Approximate values from a learned model for materials that may not exist (not calculations).

At the ML-r2SCAN, averaged at 300 K, over all directions level, AgNi(SO4)2 [P-1] shows an avg. mh* of 4 m_0.
According to ML-r2SCAN+U, CdSn2F6 [C2/c, #15] has a hole eff. mass of 2.7 m_0.
At the ML-DFT-r2SCAN level, MgTl2CoO7 [C2/m, #12] shows a hole eff. mass of 2.8 m_0.
According to ML-r2SCAN+rVV10, K10H18C21Br16O9F6 [Pc, #7] has a hole eff. mass of 9 m_0.
According to ML-r2SCAN+rVV10, BaLaCuTeSe2 [Cmcm, #63] has a hole eff. mass of 0.8 m_0.
According to ML-r2SCAN+U, MnScAlO4 [R3m] has a hole eff. mass of 5 m_0.
At the ML-DFT-r2SCAN level, K6MgH8 [Fm-3m, #225] shows a hole eff. mass of 4 m_0.
According to ML-r2SCAN+rVV10, RbS3 [P-1, #2] has a hole eff. mass of 2.2 m_0.